These calculated values have been blurred a little, so none is exact

rutile germanium oxide, Sb(i) diffusion, net charge +5 by approximate DFT-r2SCAN => energy barrier for migration along [0 1 0] 2.23 eV
monoclinic HfO2 (space group P21/c), Lu on Hf's site next to a vacancy of O by approximate DFT-HSE06 => (−/0) level's depth below the conduction band minimum 0.66 eV
bixbyite yttrium(III) oxide, nitrogen on the oxygen site by approximate DFT-HSE06 => (0/2+) level relative to the valence band maximum 1.64 eV
2H-tungsten(IV) selenide, chlorine on the selenium site complexed with nitrogen on the selenium site by approximate DFT-HSE06 => E_bind (Cl(Se)[+] + N(Se)[−] ⇌ (Cl(Se)–N(Se))[0], energy cost of separating the pair) 0.92 eV
4H-SiC (space group P63mc), S on C's site next to interstitial C by approximate DFT-HSE06 (remark: S_C–C_i(0) has rearranged away from the named sites) => E_bind (Fermi energy at mid-gap, energy cost of separating the pair) 0.52 eV
beta-Si3N4 (space group P63/m), Mg on Si's site next to P on Si's site by approximate DFT-HSE06 => E_bind (Mg(Si)[2−] + P(Si)[−] ⇌ (Mg(Si)–P(Si))[3−], energy cost of separating the pair) -0.08 eV
ZB gallium(III) arsenide, silicon on the gallium site complexed with an arsenic vacancy by approximate DFT-HSE06 (remark: Si_Ga–v_As can rearrange into a lower defect; v_As can rearrange into a lower defect) => E_bind (Si(Ga)[+] + V(As)[−] ⇌ (Si(Ga)–V(As))[0], energy cost of separating the pair) 0.26 eV
monoclinic ZrO2 (space group P21/c), C on O's site next to C on O's site by approximate DFT-HSE06 (remark: a level of C_O–C_O may be missing) => E_bind (C(O)[+] + C(O)[3+] ⇌ (C(O)–C(O))[4+], energy cost of separating the pair) 4.85 eV
wurtzite GaN (space group P63mc), Ca on Ga's site next to F on N's site by approximate DFT-HSE06 => E_bind (Ca(Ga)[−] + F(N)[0] ⇌ (Ca(Ga)–F(N))[−], energy cost of separating the pair) 1.15 eV
fluorite calcium difluoride, oxygen on the fluorine site complexed with interstitial hydrogen by approximate DFT-HSE06 => (+/2+) level's depth below the conduction band minimum 8 eV
wurtzite zinc(II) oxide, copper on the zinc site complexed with silicon on the zinc site by approximate DFT-HSE06 => E_bind (Cu(Zn)[0] + Si(Zn)[2+] ⇌ (Cu(Zn)–Si(Zn))[2+], energy cost of separating the pair) 0.07 eV
wurtzite aluminium nitride (space group P63mc), lithium on the aluminum site complexed with interstitial hydrogen by approximate DFT-HSE06 => E_bind (Li(Al)[2−] + H(i)[−] ⇌ (Li(Al)–H(i))[3−], energy cost of separating the pair) -0.53 eV
BN (boron nitride) (space group F-43m), beryllium on the boron site complexed with a nitrogen vacancy by approximate DFT-HSE06 (remark: v_N can rearrange into a lower defect) => E_bind (Be(B)[−] + V(N)[0] ⇌ (Be(B)–V(N))[−], energy cost of separating the pair) 0.78 eV
θ-aluminium oxide, fluorine on the oxygen site complexed with an oxygen vacancy by approximate DFT-HSE06 => (+/3+) level relative to the valence band maximum 3.24 eV
α-quartz silicon dioxide, carbon on the silicon site complexed with interstitial lithium by approximate DFT-HSE06 (remark: C_Si–Li_i can rearrange into a lower defect) => E_bind (neutral defects, energy cost of separating the pair) 2.4 eV
cubic gallium(III) antimonide, gallium on the antimony site complexed with gallium on the antimony site by approximate DFT-HSE06 (remark: Ga_Sb(0) may not be converged) => E_bind (neutral defects, energy cost of separating the pair) -0.09 eV